Zr8PtIr3 in C222 was studied in ML-DFT (r2SCAN), where its elastic stiffness C66 equals 29.6 GPa.

CaIr2Si2 in I4/mmm was studied in ML-DFT (r2SCAN), where its elastic stiffness C66 equals 142.1 GPa.

Within ML-DFT (r2SCAN), MnRhIr4 in No. 5 is found to have an elastic stiffness C66 of 176.5 GPa.

TiSc4Ir5 in No. 123 was studied in ML-DFT (r2SCAN), where its elastic stiffness C66 equals 84.6 GPa.

Ga4Mg5 in No. 65 was studied in ML-DFT (r2SCAN), where its elastic stiffness C66 equals 23.8 GPa.

BaCrNiAs2 in I-4m2 was studied in ML-DFT (r2SCAN), where its elastic stiffness C66 equals 40.3 GPa.

Y4CoCu3Se4S4 in No. 2 was studied in ML-DFT (r2SCAN), where its elastic stiffness C66 equals 40.0 GPa.

Within ML-DFT (r2SCAN), AuPdSi2 in No. 4 is found to have an elastic stiffness C66 of 48.7 GPa.